formula  theory  remark  ρ [g/cc]
Sn0.69As0.31 glass  ML-r2SCAN+rVV10  a learned potential made the glass  6.08
S0.61Ge0.3Te0.09 glass  ML-r2SCAN+rVV10  a learned potential made the glass  2.99
Ge0.71Ba0.29O1.71 glass  ML-r2SCAN+rVV10  a learned potential made the glass  4.63
Sn0.67Pb0.2In0.13O1.73 glass  ML-r2SCAN+rVV10  a learned potential made the glass  6.89